* AuIn₂Se₄ in P3m1: ML-r2SCAN+rVV10 cohesive energy with SOC 3.2 eV/atom